{"formula": "Re4Fe3Os", "sg": "Amm2", "xc": "ML-r2SCAN", "average linear thermal expansivity at T = 300 K [×10⁻⁶ K⁻¹]": 6.4}
{"formula": "gadolinium gallium nitride (Gd₃GaN)", "sg": "Pm3̄m, no. 221", "xc": "ML-r²SCAN, quasi-harmonic to first order", "r²SCAN orientation-averaged coefficient of linear thermal expansion at 300 K [×10⁻⁶ K⁻¹]": 9.7}
{"formula": "HfNbNi₃Mo₂Rh₈", "sg": "P4/mmm, no. 123", "xc": "ML-r²SCAN, quasi-harmonic to first order", "r²SCAN orientation-averaged coefficient of linear thermal expansion at 300 K [×10⁻⁶ K⁻¹]": 8.4}
{"formula": "RbCa₃Mn₃SiSn₃", "sg": "P2₁2₁2₁, no. 19", "xc": "ML-r2SCAN", "average linear thermal expansivity at T = 300 K [×10⁻⁶ K⁻¹]": 17.1}
{"formula": "Th-Fe-Al compound ThFeAl₂", "sg": "Cmcm, no. 63", "xc": "ML-r²SCAN, quasi-harmonic to first order", "r²SCAN orientation-averaged coefficient of linear thermal expansion at 300 K [×10⁻⁶ K⁻¹]": 10.3}
{"formula": "copper indium tin selenide (CuInSnSe₄)", "sg": "I4̄, no. 82", "xc": "ML-r²SCAN, quasi-harmonic to first order", "r²SCAN orientation-averaged coefficient of linear thermal expansion at 300 K [×10⁻⁶ K⁻¹]": 10.4}
{"formula": "Mn2Ti3W(PO4)6", "sg": "R3", "xc": "ML-r2SCAN", "average linear thermal expansivity at T = 300 K [×10⁻⁶ K⁻¹]": 4.0}
{"formula": "Cr₅Ge₃Mo₁₀O₂", "sg": "C2/m, no. 12", "xc": "ML-r²SCAN, quasi-harmonic to first order", "r²SCAN orientation-averaged coefficient of linear thermal expansion at 300 K [×10⁻⁶ K⁻¹]": 7.6}
{"formula": "Cu₂CdSiTe₄", "sg": "I4̄2m, no. 121", "xc": "ML-r²SCAN+rVV10, quasi-harmonic to first order", "r²SCAN orientation-averaged coefficient of linear thermal expansion at 300 K [×10⁻⁶ K⁻¹]": 8.8}
{"formula": "LiI·H₂O", "sg": "Pmma, no. 51", "xc": "ML-r²SCAN, quasi-harmonic to first order", "r²SCAN orientation-averaged coefficient of linear thermal expansion at 300 K [×10⁻⁶ K⁻¹]": 30.8}
{"formula": "potassium magnesium selenide (K₃MgSe₆)", "sg": "Pnnm, no. 58", "xc": "ML-r²SCAN+rVV10", "average linear thermal expansivity at T = 300 K [×10⁻⁶ K⁻¹]": 25.1}
{"formula": "magnesium selenide (MgSe)", "sg": "P6₃mc, no. 186", "xc": "ML-r²SCAN+rVV10", "average linear thermal expansivity at T = 300 K [×10⁻⁶ K⁻¹]": 5.2}
{"formula": "lithium nitride (Li₃N)", "sg": "Pm3̄n, no. 223", "xc": "ML-r²SCAN+rVV10, quasi-harmonic to first order", "r²SCAN orientation-averaged coefficient of linear thermal expansion at 300 K [×10⁻⁶ K⁻¹]": 26.8}
{"formula": "zinc aluminum sulfide (ZnAl₂S₄)", "sg": "Imma, no. 74", "xc": "ML-r²SCAN, quasi-harmonic to first order", "r²SCAN orientation-averaged coefficient of linear thermal expansion at 300 K [×10⁻⁶ K⁻¹]": 7.7}
{"formula": "BaCe4Cd3Sn8S24", "sg": "R-3m", "xc": "ML-r2SCAN", "average linear thermal expansivity at T = 300 K [×10⁻⁶ K⁻¹]": 10.8}
{"formula": "barium yttrium uranium sulfide (Ba₂YUS₆)", "sg": "C2, no. 5", "xc": "ML-r²SCAN, quasi-harmonic to first order", "r²SCAN orientation-averaged coefficient of linear thermal expansion at 300 K [×10⁻⁶ K⁻¹]": 11.4}
{"formula": "Mn-Mg compound Mn₄Mg", "sg": "Pm3̄m, no. 221", "xc": "ML-r2SCAN", "average linear thermal expansivity at T = 300 K [×10⁻⁶ K⁻¹]": 15.7}
{"formula": "Sr₁₃Si₃GeTe₅Se₃", "sg": "P2₁/m, no. 11", "xc": "ML-r²SCAN+rVV10, quasi-harmonic to first order", "r²SCAN orientation-averaged coefficient of linear thermal expansion at 300 K [×10⁻⁶ K⁻¹]": 13.3}
{"formula": "Nb₂SeS₂", "sg": "Cmcm, no. 63", "xc": "ML-r²SCAN, quasi-harmonic to first order", "r²SCAN orientation-averaged coefficient of linear thermal expansion at 300 K [×10⁻⁶ K⁻¹]": 9.1}
{"formula": "Sc8Cu4Ge2Te7", "sg": "Pmn21", "xc": "ML-r2SCAN", "average linear thermal expansivity at T = 300 K [×10⁻⁶ K⁻¹]": 13.7}
{"formula": "barium ruthenium oxide (Ba₇Ru₈O₂₄)", "sg": "Pm3̄m, no. 221", "xc": "ML-r²SCAN, quasi-harmonic to first order", "r²SCAN orientation-averaged coefficient of linear thermal expansion at 300 K [×10⁻⁶ K⁻¹]": 9.4}
{"formula": "Ni-Al-Mg compound NiAlMg", "sg": "F4̄3m, no. 216", "xc": "ML-r²SCAN, quasi-harmonic to first order", "r²SCAN orientation-averaged coefficient of linear thermal expansion at 300 K [×10⁻⁶ K⁻¹]": 13.4}
{"formula": "lanthanum thorium oxide (La₂Th₄O₁₁)", "sg": "Cm, no. 8", "xc": "ML-r²SCAN, quasi-harmonic to first order", "r²SCAN orientation-averaged coefficient of linear thermal expansion at 300 K [×10⁻⁶ K⁻¹]": 8.7}
{"formula": "praseodymium platinum oxide (Pr₂Pt₂O₇)", "sg": "C2/m, no. 12", "xc": "ML-r²SCAN, quasi-harmonic to first order", "r²SCAN orientation-averaged coefficient of linear thermal expansion at 300 K [×10⁻⁶ K⁻¹]": 3.7}
{"formula": "manganese iron oxide (MnFe₂O₄)", "sg": "Pc, no. 7", "xc": "ML-r2SCAN", "average linear thermal expansivity at T = 300 K [×10⁻⁶ K⁻¹]": 4.6}
{"formula": "Fe-Pd compound Fe₃Pd", "sg": "Pm3̄n, no. 223", "xc": "ML-r²SCAN, quasi-harmonic to first order", "r²SCAN orientation-averaged coefficient of linear thermal expansion at 300 K [×10⁻⁶ K⁻¹]": 11.8}
{"formula": "AsAlO₃", "sg": "R3c, no. 161", "xc": "ML-r2SCAN", "average linear thermal expansivity at T = 300 K [×10⁻⁶ K⁻¹]": 6.9}
{"formula": "HfPd", "sg": "Cmcm", "xc": "ML-r²SCAN, quasi-harmonic to first order", "r²SCAN orientation-averaged coefficient of linear thermal expansion at 300 K [×10⁻⁶ K⁻¹]": 8.9}
{"formula": "Li4Ba3Ge2N6", "sg": "C2/m", "xc": "ML-r²SCAN, quasi-harmonic to first order", "r²SCAN orientation-averaged coefficient of linear thermal expansion at 300 K [×10⁻⁶ K⁻¹]": 14.8}
{"formula": "Al₄ZnNi₃As₄O₄", "sg": "Pmc2₁, no. 26", "xc": "ML-r2SCAN", "average linear thermal expansivity at T = 300 K [×10⁻⁶ K⁻¹]": 7.4}
{"formula": "CaRhTeO6", "sg": "P-31c", "xc": "ML-r2SCAN", "average linear thermal expansivity at T = 300 K [×10⁻⁶ K⁻¹]": 7.2}
{"formula": "molybdenum boride (Mo₃B₂)", "sg": "P4/mbm, no. 127", "xc": "ML-r2SCAN", "average linear thermal expansivity at T = 300 K [×10⁻⁶ K⁻¹]": 5.8}